Surrogate-model predictions

Pm-3m RuAl(100) on F-43m AlSb(111)B
functional: estimated r2SCAN+rVV10
remark: this method failed a lab check: work of separation
W_sep: 4.5 J m-2

Pm-3m LaSn3(111) on a Pm-3m YPd3(111) substrate
functional: estimated r2SCAN+rVV10
W_sep: 2.3 J m-2

Pm-3m YAg(110) on a Pm-3m ScF3(110) substrate
functional: estimated r2SCAN+rVV10
remark: this method failed a lab check: work of separation
W_sep: 1 J m-2

P21/c LaTaO4(100) on a Fm-3m NaI(110) substrate
functional: estimated r2SCAN+rVV10
W_sep: 0.5 J m-2

P63/mmc Ti3AlC2(0001) on a P4/nmm NdOBr(001) substrate
functional: estimated r2SCAN+rVV10
remark: this method failed a lab check: work of separation
W_sep: 0.9 J m-2

Fm-3m HfB12(111) on a F-43m InAs(111)A substrate
functional: estimated r2SCAN+rVV10
remark: this method failed a lab check: work of separation
W_sep: 2 J m-2

P63/mmc Ti(10-10) on a Cmcm BaPdS2(010) substrate
functional: estimated r2SCAN+rVV10
remark: this method failed a lab check: work of separation
W_sep: 2.8 J m-2

Pm-3m TiIr3(111) on a P4/mcc NbTe4(111) substrate
functional: estimated r2SCAN+rVV10
W_sep: 2.7 J m-2

I4/mcm RbN3(101) on I41/amd LuVO4(110)
functional: estimated r2SCAN+rVV10
W_sep: 0.6 J m-2

P-62m CaAgAs(10-10) on a P-3m1 Mg3Nb6O11(11-20) substrate
functional: estimated r2SCAN+rVV10
W_sep: 1.6 J m-2

Fm-3m Al(111) on a Fm-3m ThSe(100) substrate
functional: estimated r2SCAN+rVV10
W_sep: 1.4 J m-2

P-6m2 WC(11-20) on a Pbcn W2C(010) substrate
functional: estimated r2SCAN+rVV10
W_sep: 5.7 J m-2

Fm-3m Ir(100) on P-6m2 MoP(0001)
functional: estimated r2SCAN+rVV10
W_sep: 6.6 J m-2

Imm2 Cu2GeTe3(010) on a R-3 Mo3Te4(01-12) substrate
functional: estimated r2SCAN+rVV10
W_sep: 0.5 J m-2

P63/m Nb3Te4(10-10) on F-43m InAs(110)
functional: estimated r2SCAN+rVV10
remark: this method failed a lab check: work of separation
W_sep: 0.9 J m-2

P63/mmc K3Sb(0001) on 4H SiC(10-10)
functional: estimated r2SCAN+rVV10
W_sep: 1.1 J m-2

P4/nmm LaOF(101) on P63mc PbI2(0001)
functional: estimated r2SCAN+rVV10
W_sep: 0.2 J m-2

Pm-3m HoTl(100) on an I4/mmm WSi2(110) substrate
functional: estimated r2SCAN+rVV10
W_sep: 3.2 J m-2

P63/mmc C(0001) on a Fm-3m PrH2(111) substrate
functional: estimated r2SCAN+rVV10
W_sep: 0.7 J m-2

Pm-3m ScPt3(100) on a P6/mmm YSi2(10-10) substrate
functional: estimated r2SCAN+rVV10
W_sep: 5.1 J m-2

Pnma Pt3Ge2(100) on a P63/mmc Pt2Si3(0001) substrate
functional: estimated r2SCAN+rVV10
W_sep: 3.1 J m-2

Pm-3m NbIr3(100) on an I-4 Cu2ZnSnSe4(100) substrate
functional: estimated r2SCAN+rVV10
remark: this method failed a lab check: work of separation
W_sep: 3.2 J m-2

I41md NbP(001) on a Fm-3m RbCl(100) substrate
functional: estimated r2SCAN+rVV10
remark: this method failed a lab check: work of separation
W_sep: 0.5 J m-2

P-3m1 Ti2O(10-10) on Cmcm Hf3AlN(001)
functional: estimated r2SCAN+rVV10
W_sep: 3.8 J m-2